Estimates for ideal, clean interfaces

## tetragonal AlInAs2(001) [zincblende (100)] with an orthorhombic SrNbO3(010) overlayer
surrogate r2SCAN+rVV10 results
remark: this method failed a lab check: work of separation
work of separation W_sep: 1.5 J/m^2

## tetragonal Zr3Te(100) with a cubic ScAl3(100) overlayer
surrogate r2SCAN+rVV10 results
work of separation W_sep: 2.7 J/m^2